Machine-learning estimates for real and hypothetical materials (not first-principles results)

Within ML-r2SCAN, CuMg2O3(010) (C2/m, No. 12) (from the bulk band edges) is found to have a valence band maximum below the vacuum level of 4.3 eV.

Within ML-r2SCAN, BaHf6Nb3Sn4 (P3m1, No. 156) is found to have a compression modulus of 88 GPa.

Within an ML model of a learned potential, amorphous Se50Mg25Al25 oxide is found to have a density ρ of 3.3 g/cm^3.

Within ML-r2SCAN, the (10-11) surface of Ti2TcMn (P63/mcm) is found to have a surface energy γ of 2.3 J/m^2.

amorphous Al60Sn23W17 oxide was studied in ML-r2SCAN (remark: a learned potential made the glass), where its low-frequency dielectric constant equals 11.

the Ge–In0.25Al0.125Ga0.625As0.875P0.125 heterointerface, (110) orientation, at the in-plane lattice constant of AlAs0.625P0.375 was studied in ML-HSE06+SOC (remark: this method failed a lab check), where its valence band step from In0.25Al0.125Ga0.625As0.875P0.125 to Ge equals 0.6 eV.

amorphous SiO2 with a Ti3Pt metal gate was studied in ML-r2SCAN (remark: a learned potential made the glass; this method failed a lab check), where its Φ_m,eff equals 3.8 eV.

the M′-fergusonite-type YTaO4(010)/Cr(110) interface was studied in ML-r2SCAN+rVV10 with HSE06 band edges, where its φ_Bn equals 1.1 eV.

Within ML-r2SCAN, Ca5YGe3(103) (Imm2, No. 44) is found to have a work function of 2.7 eV.

Ru5Si3 (P4/mmm, No. 123) was studied in ML-r2SCAN, where its estimated energy gap equals 0.0 eV.

Ba2LiNbO6 (Fm-3m, No. 225) was studied in ML-r2SCAN+U, where its rigidity modulus equals 50 GPa.

Within ML-HSE06+SOC, In0.75Al0.1875Ga0.0625As0.75Sb0.25/In0.25Al0.5625Ga0.1875As0.5625Sb0.4375 on Al0.8125Ga0.1875Sb(001) (remark: this method failed a lab check) is found to have a valence band step from In0.25Al0.5625Ga0.1875As0.5625Sb0.4375 to In0.75Al0.1875Ga0.0625As0.75Sb0.25 of 0.0 eV.

ML Bi2Te3 on a HfSiS electrode was studied in ML-r2SCAN+rVV10, where its ideal work of separation (unrelaxed) equals 0.3 J/m^2.

Within ML-r2SCAN, Ta2Ru5(10-17) (R-3m, No. 166) is found to have a work function of 4.6 eV.

Within ML-r2SCAN and r2SCAN+rVV10, Sc3Tl8I6Cl15 (P-1, No. 2) is found to have a high-frequency dielectric constant ε_∞ of 4.2.

Within ML-HSE06, a sodium dopant on a strontium site in SrTm2O4 (Pnma, No. 62) (remark: further charges may be stable; 4f levels left out) is found to have a charge-state transition level (-/0) referenced to the VBM of 0.5 eV.

Within ML-r2SCAN, YPtGaSi (Cmcm, No. 63) is found to have a compression modulus of 125 GPa.

Within ML-r2SCAN, amorphous ZrO2 with a crystalline Nb3Ta metal gate, with 4.5 interfacial O atoms per nm² (remark: a learned potential made the glass; this method failed a lab check) is found to have a Φ_m,eff of 3.8 eV.

Sm9In2W3Cl9O20 (P-1) was studied in ML-r2SCAN+rVV10, where its rigidity modulus equals 44 GPa.

Within ML-r2SCAN, Hg2SiS2 (Pmn21, No. 31) is found to have a compression modulus of 18 GPa.

Ga2SiSe4(100) (I222, No. 23) (from the bulk band edges) was studied in ML-r2SCAN+rVV10, where its valence band maximum below the vacuum level equals 5.7 eV.

Within ML-HSE06, C on O's site in WO3 (P-1) (remark: further charges may be stable) is found to have a charge-state transition level (-/0) referenced to the VBM of 2.8 eV.

the KNbO3–LaAl0.5Y0.5O3 heterointerface, (001) orientation, at the in-plane lattice constant of SrHfO3 was studied in an ML model of a dielectric-dependent hybrid+SOC (remark: this method failed a lab check), where its conduction band step from KNbO3 to LaAl0.5Y0.5O3 equals 3.5 eV.

amorphous Na60Bi40 oxide was studied in ML-r2SCAN+rVV10 (remark: a learned potential made the glass), where its density ρ equals 5.9 g/cm^3.